A fitted model's guesses for possibly hypothetical materials (not first-principles results):

Within ML-r²SCAN+rVV10, amorphous aluminum tantalum titanium oxide (Al0.77Ta0.19Ti0.04O1.71) (remark: a learned potential made the glass) is found to have an E-modulus of 145 GPa.
Within ML-HSE06, MnTeS in P63mc is found to have an estimated bandgap energy of 0.00 eV.
the Ga-terminated Ti2GaC (0001)/Cr (110) interface was studied in ML-r²SCAN+rVV10 (remark: this method failed a lab check), where its work of separation equals 3.63 J/m2.
C4H2Ag2O4 in P21/c was studied in ML-r²SCAN+rVV10, where its m_e* equals 1.79 mₑ.
Dy3AsSe2 in Immm was studied in ML-r2SCAN (remark: 4f levels left out), where its estimated bandgap energy equals 0.00 eV.
Within ML-r2SCAN, the neutral Sn vacancy (Vac(Sn)) in KSr7V2Sn14O47 in P1 (Sn-rich chemical potentials) is found to have a defect formation enthalpy ΔH_f of 6.74 eV.
a-Se-Te-Ge (17 at.% Te and 13 at.% Ge, balance Se) was studied in ML-r²SCAN+rVV10 (remark: a learned potential made the glass), where its mass per unit volume equals 4.52 g/cm^3.
a-TeLaON (27.1 at.% Te, 10.5 at.% La, 47.4 at.% O and 15 at.% N) was studied in an ML model of a learned potential, where its density (d) equals 5.10 g/cm^3.
F and N on each other's sites in Hf3Cd3Sn6NF27 in Pm-3m (charge: 0) was studied in ML-r2SCAN, where its energy required to interchange two atoms on nearby lattice sites equals 1.35 eV.
Na2Sc(CO3)F3 in Cm was studied in ML-r2SCAN, where its m_e* equals 8.2 mₑ.
Within ML-r²SCAN+rVV10, P36H34Br2NiO6 in P-1 is found to have a valence-band hole effective mass of 9.6 mₑ.
Within ML-r²SCAN+rVV10 with HSE06 band edges, LuNiSb (110) [F-43m] covered by Ta (110) [Im-3m] (remark: this method failed a lab check) is found to have a Schottky barrier Φ_n of 0.16 eV.